The following values are all machine-learning estimates of the named functional's results, rather than calculations or measurements. Some random noise has been added.

This section concerns the vacancy-beryllium pair (v<sub>O</sub>–Be<sub>Zr</sub>) in monoclinic ZrO<sub>2</sub>, whose binding energy of the complex (> 0 is attractive) for neutral pair from neutral constituents in ML-estimated HSE06 is 5.9 eV.
The short answer is that the ML-estimated HSE06 E_bind for neutral pair from neutral constituents (positive if bound) for the palladium-nitrogen pair (Pd_In–N_i) in bixbyite In2O3 (Ia-3) is 0.76 eV.
Method: ML-estimated HSE06; property: binding energy of the complex for neutral defects (energy cost of separating the pair); structure: As on Al's site next to interstitial Ag in α-Al2O3 (R-3c); value: 1.8 eV.
The binding energy (positive = bound) for neutral pair from neutral constituents that ML-estimated HSE06 assigns to Ni on Cu's site next to Te on O's site in Cu2O (Pn-3m) is 0.03 eV.
Based on ML-estimated HSE06, the pair binding energy for neutral defects (positive if bound) for the Hf-vacancy pair (HfW–VSe) in 2H-WSe₂ (P6₃/mmc, hexagonal) is estimated at 0.2 eV.
For the iron–copper complex (Fe_B–Cuᵢ) in cubic boron arsenide (F4̄3m), the association energy for neutral defects (> 0 is attractive) expected from ML-estimated HSE06 is about 2.1 eV.
Result for the vanadium interstitial paired with the Sc interstitial in zircon (ZrSiO4), ML-estimated HSE06 level, binding energy (positive if they attract) (between neutral defects): 0.2 eV.
ML-estimated HSE06 puts the binding energy E_b (> 0 is attractive) for neutral pair from neutral constituents for the complex formed by O replacing S and Ca replacing Zn in zinc-blende ZnS at 1.1 eV.
The ML-estimated HSE06 result for the binding energy (positive if they attract) (between neutral defects) of the V_Hf-N_i complex in ferroelectric orthorhombic HfO2 is 5.00 eV.
Using ML-estimated HSE06, we find that the binding energy (positive if they attract) (between neutral defects) for interstitial Mn next to interstitial Na in rutile SnO2 (P42/mnm) is about 0.7 eV.
Here the binding energy E_b (positive if bound) for neutral defects for a vacancy of N next to Sr on B's site in BN (F-43m) is given by ML-estimated HSE06 as about 9.3 eV.
This section concerns a single lanthanum atom replacing W and a single lanthanum atom replacing W in adjacent positions in the 1L-WSe₂ lattice, whose neutral-pair binding energy (positive when the pair is more stable than its separate neutral parts) in ML-estimated HSE06 is 0.82 eV.
